Estimates from a network trained on simulations for known or invented materials:

Calculations on Mg3SbTe2 [Cmmm, orthorhombic] with ML-DFT-r2SCAN yield a volume-specific absorption cross-section σ_abs/V of a small sphere in H₂O (700–1350 nm) of 11.4 μm²/μm³.